Surrogate-model predictions

Crystal  Functional  Remark  Work of separation [J/m²]
Pnma TcP3(100) on R-3m CuRhO2(10-14)  surrogate r2SCAN+rVV10  -  1.98
film of Nb3Si2 (110) on MoSi2 (101)  surrogate r2SCAN+rVV10  -  4.1
film of BaSnO3 (100) on Ag2O (100)  surrogate r2SCAN+rVV10  -  1.86
film of trigonal La2O3 (01-11) on CaMg2As2 (0001)  surrogate r2SCAN+rVV10  -  1.13
film of Ta2N (10-10) on KTbS2 (10-14)  surrogate r2SCAN+rVV10  this method failed a lab check: work of separation  1.67
film of NiAl (110) on B-terminated AlB2 (0001)  surrogate r2SCAN+rVV10  this method has passed no lab check, and failed one on pairs that react  3.17
film of TiAl (110) on SrMg2Sb2 (0001)  surrogate r2SCAN+rVV10  this method failed a lab check: work of separation  1.34
P63/mmc Ti2AlN(0001) on Fd-3m C(100)  surrogate r2SCAN+rVV10  this method failed a lab check: work of separation  6.07
film of PrHg (110) on TaN (10-10) (P-6m2)  surrogate r2SCAN+rVV10  -  2.12
film of SrPd5 (10-10) on NdGa2 (0001)  surrogate r2SCAN+rVV10  -  3.93
R-3m PtCoO2(0001) on R-3m TlBiS2(10-14)  surrogate r2SCAN+rVV10  this method failed a lab check: work of separation  3.08
film of NdS (100) on MgF2 (100)  surrogate r2SCAN+rVV10  this method failed a lab check: work of separation  0.66
film of ScB2 (0001) on TiIr3 (100)  surrogate r2SCAN+rVV10  -  6.16
film of Lu2WO6 (100) on ZnO (11-20)  surrogate r2SCAN+rVV10  -  1.32
film of Ir3Si (001) on CoSi (110)  surrogate r2SCAN+rVV10  -  4.34
film of Hf3Te2 (001) on Zn (0001)  surrogate r2SCAN+rVV10  -  0.51